Ba8Au2Pt (C2/m, #12); ML-r2SCAN+rVV10; bulk modulus B: 12.7 GPa
Na4Li2Mg3B2Pd4 (P312, #149); ML-hybrid DFT (HSE06); estimated band gap: 0.00 eV
film of a-Hf0.9Zn0.1O1.16N0.5 on 4H-SiC; ML-r2SCAN with hybrid band edges (remark: a learned potential made the glass; this method failed a lab check); conduction band step from the semiconductor to the insulator: 0.14 eV
Al(SO3)(OH) (P-1, #2), (0 1 0) facet; ML-DFT (r2SCAN); ionization potential: 7.24 eV
Ca5CdO6 (C2/m, #12), Cl_O center; ML-r2SCAN with HSE06 band edges (remark: further charges may be stable); E(+/0) - E_VBM: 4.59 eV
Y10S19 (P63/m, #176); ML-r2SCAN+rVV10; hole effective mass m_h*: 1.48 m0
In0.25Ga0.75As0.0625P0.9375/In0.0625Al0.6875Ga0.25As on GaAs(001); ML-HSE06 + SOC (remark: this method failed a lab check); conduction band step from the first layer to the second layer: 0.02 eV
monolayer PtTe2 on Pb(111); ML-r2SCAN+rVV10; unrelaxed work of adhesion: 0.53 J/m²
film of Ag(111) on MgGa2O4(001); ML-r2SCAN+rVV10 with HSE06 band edges; E_c − E_F at the interface: 1.55 eV
NaLi3V4O12 (C2, #5); ML-DFT (r2SCAN); hole effective mass m_h*: 9.2 m0
tetragonal CoPt(001)/trigonal Te(10-10) Schottky contact; ML-r2SCAN+rVV10 with HSE06 band edges (remark: this method failed a lab check); E_c − E_F at the interface: 0.25 eV
CH6Cl6N3Sb (P21/c); ML-hybrid DFT (HSE06); estimated band gap: 3.67 eV
non-crystalline Al2O3–B2O3–Ga2O3–Y2O3 (43 mol% Al2O3, 28 mol% B2O3, 19 mol% Ga2O3, 10 mol% Y2O3); ML-r2SCAN with HSE06's shift (remark: a learned potential made the glass; this method failed a lab check); estimated E_Tauc: 5.40 eV
film of a-Al0.6La0.4O1.5 on InSb; ML-r2SCAN with hybrid band edges (remark: a learned potential made the glass; this method failed a lab check); conduction band step from the semiconductor to the insulator: 3.43 eV
ZrN on CdZnTe2(110); ML-r2SCAN with HSE06 band edges (remark: this method failed a lab check); E_c − E_F at the interface: 0.56 eV
crystalline CrSrN2 on amorphous Al2O3 with 4.5 O/nm² between them; ML-DFT (r2SCAN) (remark: a learned potential made the glass; this method failed a lab check); effective work function: 4.40 eV